| Formula | Space group | Theory | Zero-point energy (ZPE) [meV per atom] |
|---|---|---|---|
| Ba<sub>2</sub>Cu<sub>2</sub>Se<sub>2</sub>S | C2/m | ML-r2SCAN+rVV10 | 22.2 |
| BaSr<sub>3</sub>Cu<sub>2</sub>Ge<sub>4</sub>S<sub>2</sub>F<sub>14</sub> | P-1 | ML-r2SCAN | 40.2 |
| Ni<sub>2</sub>Ca(BO<sub>3</sub>)<sub>2</sub> | C2/m | ML-r2SCAN | 92 |
| Al<sub>2</sub>(Se<sub>2</sub>O<sub>5</sub>)(SeO<sub>3</sub>)<sub>2</sub> | Pc | ML-r2SCAN | 76 |
| Y<sub>2</sub>SeS<sub>2</sub> | Immm | ML-r2SCAN+rVV10 | 33.3 |
| lanthanum cobalt germanide (LaCoGe<sub>2</sub>) | Cmcm | ML-r2SCAN | 28.0 |
| manganese rhodium zirconium oxide (Mn<sub>2</sub>RhZrO<sub>6</sub>) | P2<sub>1</sub>/c | ML-r2SCAN | 63.9 |
| H<sub>7</sub>NiF<sub>12</sub> | R-3 | ML-r2SCAN+U | 134 |
| Ca<sub>2</sub>O(VO<sub>4</sub>) | Pm | ML-r2SCAN+U | 67.5 |
| Rb<sub>7</sub>Mg<sub>3</sub>Os<sub>2</sub>Ta<sub>2</sub>O<sub>12</sub>F<sub>9</sub> | P4/nmm | ML-r2SCAN | 53.6 |
| Ca<sub>3</sub>Mg<sub>2</sub>O<sub>4</sub>Br<sub>2</sub> | I4/mmm | ML-r2SCAN | 51.2 |
| intermetallic CuTi<sub>4</sub>Ir<sub>8</sub> | C2/m | ML-r2SCAN | 31.0 |
| YFe3Si4Ag4Pd3 | Immm | ML-r2SCAN | 32.8 |
| intermetallic ZrZn<sub>12</sub> | I4/mmm | ML-r2SCAN | 26.5 |
| MoO(As<sub>2</sub>O<sub>7</sub>) | C2/m | ML-r2SCAN+rVV10 | 80 |
| cobalt boride (CoB<sub>4</sub>) | Pnnm | ML-r2SCAN | 104 |
| MoBO3 | No. 176 | ML-r2SCAN+U | 101 |
| cesium barium protactinium sulfide (Cs<sub>3</sub>Ba<sub>2</sub>PaS<sub>6</sub>) | Fmmm | ML-r2SCAN+rVV10 | 24.9 |
| CaZn2S3 | P-1 | ML-r2SCAN | 36.3 |
| La3Ga3Al2SnO14 | P321 | ML-r2SCAN | 68.3 |
| ErVO4 | I41/amd | ML-r2SCAN | 72.0 |
| BaEr2S4 | Pnma | ML-r2SCAN | 32.2 |
| Sr<sub>3</sub>Gd<sub>4</sub>Ge<sub>7</sub>S<sub>9</sub>O<sub>50</sub> | P3m1 | ML-r2SCAN | 88 |
| RbNaF2 | C2/c | ML-r2SCAN | 33.5 |
| Zn3O2Se | P1 | ML-r2SCAN | 46.8 |
| barium magnesium cadmium antimonide (BaMgCdSb<sub>2</sub>) | Cmc2<sub>1</sub> | ML-r2SCAN+rVV10 | 21.8 |
| intermetallic Ga<sub>2</sub>Sn<sub>12</sub>Rh<sub>3</sub>W | P4mm | ML-r2SCAN | 22.6 |
| lithium phosphide (LiP) | P2<sub>1</sub>/c | ML-r2SCAN | 49.3 |
| holmium rhenium carbide (Ho<sub>2</sub>ReC<sub>2</sub>) | Pnma | ML-r2SCAN | 54.5 |
| C<sub>8</sub>H<sub>10</sub>F<sub>3</sub>N<sub>3</sub>O<sub>4</sub> | P1 | ML-r2SCAN+rVV10 | 196 |
| BaCu<sub>2</sub>(AsO<sub>4</sub>)<sub>2</sub> | P2<sub>1</sub>/c | ML-r2SCAN | 67.7 |
| AgBa2GaS4 | P21/m | ML-r2SCAN+rVV10 | 29.9 |